Surrogate-model predictions

Compound & Theory & Remark & Interfacial work of separation [J/m²] \\
\hline
MgO$_2$H$_2$(0001) covered by SrZnF$_4$(001) & ML-predicted r2SCAN+rVV10 & - & 0.42 \\
Ba$_3$MgNb$_2$O$_9$(10-12) covered by Fe$_3$Si(110) & ML-predicted r2SCAN+rVV10 & this method failed a lab check: work of separation & 1.45 \\
VTc(110) covered by Nb$_2$Se$_3$(10-1) & ML-predicted r2SCAN+rVV10 & - & 2.17 \\
TiC(100) covered by PaIr$_3$(111) & ML-predicted r2SCAN+rVV10 & - & 2.83 \\